Ag5SF5 [C2/m] by ML-r2SCAN => reflectance dip wavelength 470 nm
lead fluoride (111) (Fm-3m)/molybdenum ditelluride (0001) (P6_3/mmc) junction, fit 2 by ML-r2SCAN+rVV10 with HSE06 band edges => conduction band offset Ec(PbF2) − Ec(MoTe2) 1.95 eV
CeO17Pb15 [Pmm2] by ML-r2SCAN+rVV10 shifted to the HSE06 gap => direct absorption coefficient at 589 nm 0.1 per μm
titanium nitride (001) on top of titanium monoboride (210) (FeB structure) by ML-r2SCAN+rVV10 => metal–substrate distance 1.98 angstrom
Al2S2Te [P2_1/m] by ML-r2SCAN, of the electrons alone, at long wavelengths => index of refraction 2.30
C7H11Cl3O [P-1] by ML-r2SCAN+rVV10 shifted to the HSE06 gap => refractive index at a wavelength of 589 nm 1.64
film of titanium digermanide (010) (Fddd) on YCuS2 (101) (Pnma), fit 4 by ML-r2SCAN+rVV10 with HSE06 band edges (remark: this method failed a lab check) => EF − Ev at the interface 1.61 eV
CsRbGd4Y4F14 [P1] by ML-r2SCAN => Curie–Weiss temperature -9 K
C14H18N4 [P2_1] by ML-r2SCAN+rVV10 shifted to the HSE06 gap => refractive index at a wavelength of 589 nm 1.83
Ni(NH3)2C2O4 [C2/c] by ML-r2SCAN+U+rVV10 => me*[001] 3.3 m_e
Al4C3Mo [P-42_1m] by ML-r2SCAN => plasma frequency along the direction where it is highest 2.86 eV
Ba3Cu [P4/mmm] by ML-r2SCAN => volume-normalised absorption cross-section of a small spherical particle in water over 700–1350 nm 9.4 μm²/μm³